At the ML-r²SCAN+rVV10 with HSE06 band edges level, the Ir3Si4(100)/Ta2O5(100) contact (remark: this method failed a lab check) shows an electron barrier height of 0.41 eV.
At the ML-r²SCAN+rVV10 level, Fm-3m PbS(111) on R3c LiNbO3(11-20) (remark: this method failed a lab check) shows a work of separation of 0.33 J m-2.